Output of a DFT surrogate for real and hypothetical materials:

When a-HfO2 with a crystalline Lu3AlN4 overlayer is calculated with ML-r2SCAN (remark: a learned potential made the glass; this method failed a lab check), the Φm,eff is 3.8 eV.

When MgCuV2O7 [P-1] is calculated with ML-r²SCAN+U, the E_f is -2.3 eV atom⁻¹.

We ran ML-r2SCAN on Si2TaW(310) [Fm-3m] and found that its work function is 4.5 eV.

We ran ML-r²SCAN with hybrid band edges on the a-Mg2Y2O5/SiGe heterojunction (remark: a learned potential made the glass; this method failed a lab check) and found that its conduction band offset (Mg2Y2O5 minus SiGe) is 2.0 eV.

When Te3MoW [Cmcm] is calculated with ML-r2SCAN, the modulus of rigidity (G) is 28 GPa.

When Rb on Se's site in Rb3SeS2 [P-62m] (in the growth that favours it most) is calculated with ML-r²SCAN with HSE06 band edges (remark: further charges may be stable), the formation energy (EF = Eg/2) is 1.6 eV.

When MgAl2Cr2S7 [P6322] is calculated with ML-r²SCAN+rVV10, the bulk modulus B is 84 GPa.

When non-crystalline ZrO2-SiO2 (33 mol% SiO2, balance ZrO2) is calculated with ML-r²SCAN with HSE06's shift (remark: a learned potential made the glass; this method failed a lab check), the predicted Eg (Tauc) is 5.4 eV.

We ran ML-r²SCAN+U, with HSE06's ε∞ on ZnFeSnF6 [C2] and found that its static dielectric constant is 19.

When Ba2Ge5N8 [Pmn21] is calculated with ML-G0W0 with spin-orbit coupling, the predicted bandgap energy is 3.7 eV.

We ran ML-HSE06 on CsNbWO5F2 [Pmn21] and found that its predicted bandgap energy is 3.9 eV.

When Pt8Be3AlZn4 [Cmmm] is calculated with ML-r2SCAN, the modulus of rigidity (G) is 86 GPa.